Estimated by a model fitted to DFT

| Formula | Functional | Work of separation [J/m²] |
|---|---|---|
| Pm-3m FeNi3(110) on I4/mmm Pt2Si(112) | ML-r2SCAN+rVV10 | 3.59 |
| cubic Nb3Pt(100) on a hexagonal LaGa2(0001) substrate | ML-r2SCAN+rVV10 | 3.51 |
| cubic HfW2(111) on a cubic LaCd(111) substrate | ML-r2SCAN+rVV10 | 3.84 |
| cubic V3Si(100) on a fcc Au(111) substrate | ML-r2SCAN+rVV10 | 3.06 |